Machine-learning estimates, not calculations

[estimated r2SCAN+rVV10] Bi(0001) on RuO2(110) (rutile structure) (remark: this method has passed no lab check, and failed one on pairs that react): interfacial cleavage energy = 0.91 J/m2
[estimated r2SCAN+rVV10] KI (110) [Fm-3m] with a ZrRh3 (111) [Pm-3m] overlayer (remark: this method failed a lab check: work of separation): work of separation (WoS) = 0.8 J/m2
[estimated r2SCAN+rVV10] Ti5Te4 (100) [I4/m] with a Ni2Ge (001) [Pnma] overlayer: work of separation (WoS) = 1.54 J/m2
[estimated r2SCAN+rVV10] BAsO4 (100) [I-4] with a TaC (100) [Fm-3m] overlayer (remark: this method failed a lab check: work of separation): work of separation (WoS) = 0.68 J/m2
[estimated r2SCAN+rVV10] Cu3VS4 (110) [P-43m] with a LaCuO3 (01-12) [R-3c] overlayer (remark: this method failed a lab check: work of separation): work of separation (WoS) = 1.1 J/m2
[estimated r2SCAN+rVV10] GaN (0001)A [P63mc] with a Ta2C (01-11) [P-3m1] overlayer (remark: this method failed a lab check: work of separation): work of separation (WoS) = 3.89 J/m2
[estimated r2SCAN+rVV10] Fm-3m Al(111) on Pm-3m BaNbO3(100): work of separation (WoS) = 1.45 J/m2
[estimated r2SCAN+rVV10] Ba2MgWO6 (111) [Fm-3m] with a Nb2O5 (100) [C2/c] overlayer: work of separation (WoS) = 1.3 J/m2
[estimated r2SCAN+rVV10] K (110) deposited on Ta2O5 (100) (remark: this method failed a lab check: a work of adhesion's change between two substrates): interfacial cleavage energy = 0.85 J/m2
[estimated r2SCAN+rVV10] BaGeO3 (001) [P212121] with a GaF3 (11-20) [R-3c] overlayer: work of separation (WoS) = 0.97 J/m2
[estimated r2SCAN+rVV10] LuRh2 (100) [Fd-3m] with a ZrB12 (100) [Fm-3m] overlayer: work of separation (WoS) = 4.47 J/m2
[estimated r2SCAN+rVV10] Sn (100) deposited on Sn-terminated Zr2SnC (0001) (remark: this method has passed no lab check, and failed one on pairs that react): interfacial cleavage energy = 1.52 J/m2
[estimated r2SCAN+rVV10] Co2B (110) [I4/mcm] with a SrNb4O6 (001) [P4/mmm] overlayer: work of separation (WoS) = 1.91 J/m2
[estimated r2SCAN+rVV10] BaS3 (101) [P-421m] with a Cs2S3 (110) [Cmc21] overlayer: work of separation (WoS) = 0.53 J/m2
[estimated r2SCAN+rVV10] ThCu2P2 (10-11) [P-3m1] with a LaNbO4 (010) [C2/c] overlayer: work of separation (WoS) = 0.99 J/m2
[estimated r2SCAN+rVV10] NiSb (10-10) [P63/mmc] with an Al (100) [Fm-3m] overlayer: work of separation (WoS) = 1.38 J/m2
[estimated r2SCAN+rVV10] LaRh (111) [Cmcm] with a Mo5Si3 (110) [I4/mcm] overlayer: work of separation (WoS) = 2.99 J/m2
[estimated r2SCAN+rVV10] Si (110) [Fd-3m] with a Ni3Se2 (10-11) [R32] overlayer (remark: this method failed a lab check: work of separation): work of separation (WoS) = 1.54 J/m2
[estimated r2SCAN+rVV10] Na2HgO2 (110) [I4/mmm] with a Pd (111) [Fm-3m] overlayer (remark: this method failed a lab check: work of separation): work of separation (WoS) = 1.23 J/m2
[estimated r2SCAN+rVV10] SrGa4 (101) [I4/mmm] with a Mg (0001) [P63/mmc] overlayer: work of separation (WoS) = 1.38 J/m2
[estimated r2SCAN+rVV10] Ni3B (001) [Pnma] with a TaNi3 (001) [Pmmn] overlayer: work of separation (WoS) = 4.88 J/m2
[estimated r2SCAN+rVV10] Pd4Se (100) [P-421c] with a Ni2Ge (001) [Pnma] overlayer: work of separation (WoS) = 3.66 J/m2
[estimated r2SCAN+rVV10] AgMg (110) deposited on Sr-terminated SrHfO3 (101) (remark: this method failed a lab check: a work of adhesion's change between two substrates): interfacial cleavage energy = 0.74 J/m2
[estimated r2SCAN+rVV10] C2/m Ga4GeO8(20-1) on R-3 MgTiO3(0001): work of separation (WoS) = 0.7 J/m2
[estimated r2SCAN+rVV10] Mo5Ge3 (100) [I4/mcm] with a Ta3Al2C (100) [P4132] overlayer: work of separation (WoS) = 3.37 J/m2
[estimated r2SCAN+rVV10] R3m BaTiO3(11-20) on P42/mnm SnO2(100): work of separation (WoS) = 1.5 J/m2
[estimated r2SCAN+rVV10] ZnO (11-20) [P63mc] with a NiSb (10-10) [P63/mmc] overlayer (remark: this method failed a lab check: work of separation): work of separation (WoS) = 0.67 J/m2
[estimated r2SCAN+rVV10] C2/m Pt3Si(11-1) on R-3m LiRhO2(10-14) (remark: this method failed a lab check: work of separation): work of separation (WoS) = 2.09 J/m2
[estimated r2SCAN+rVV10] Fd-3m LaPt2(111) on R-3m Ti5Al2C3(0001): work of separation (WoS) = 3.42 J/m2
[estimated r2SCAN+rVV10] BaCu2O2 (100) [I41/amd] with a TiRu (111) [Pm-3m] overlayer (remark: this method failed a lab check: work of separation): work of separation (WoS) = 2.8 J/m2
[estimated r2SCAN+rVV10] Nb (110) [Im-3m] with a Zr2InN (10-10) [P63/mmc] overlayer: work of separation (WoS) = 2.04 J/m2
[estimated r2SCAN+rVV10] HgCdO2 (11-1) [C2/m] with a ScTaO4 (010) [P2/c] overlayer: work of separation (WoS) = 1.19 J/m2